Estimates from a network trained on simulations:

According to ML-r²SCAN with HSE06 band edges, a Cr vacancy in Sc3Cr5O12 in Ia-3d (under the most favorable growth conditions for the defect) (remark: further charges may be stable) has a formation energy ΔE_f with the Fermi level at the center of the bandgap of 2.05 eV.